Crystal, Space group, Case, Theory, Swap energy ΔE_swap for two nearby atoms [eV]
indium(III) molybdate, #60, "In–Mo antisite pair, charge: 0", ML-r2SCAN meta-GGA, 4.96
CdGaAsSe, #160, "Ga–Cd antisite pair, charge: 0", ML-r2SCAN meta-GGA, 0.29